GaLiS₈Se₂Zn₈ in P2₁, (102̄)-oriented surface | ML-r2SCAN+rVV10 | surface formation energy: 0.58 J/m²
Al₄Co₂GaNb in I4/mmm, (114)-oriented surface | ML-r2SCAN meta-GGA | surface formation energy: 1.93 J/m²